Approximate values from a learned model (not simulated directly)

Calculations on CrLa on an a-HfO$_2$ substrate with ML-r2SCAN meta-GGA (remark: a learned potential made the glass) yield a unrelaxed work of separation of 3.03 J/m².

With ML-r2SCAN meta-GGA, we obtain for NbSr on amorphous HfSiO4 (remark: a learned potential made the glass) a unrelaxed work of separation of 2.41 J/m².

With ML-r2SCAN meta-GGA, we obtain for Ca$_3$Ta on an a-HfO$_2$ substrate (remark: a learned potential made the glass) a unrelaxed work of separation of 2.95 J/m².

With ML-r2SCAN meta-GGA, we obtain for AgRe on amorphous ZrO2 (remark: a learned potential made the glass) a unrelaxed work of separation of 0.63 J/m².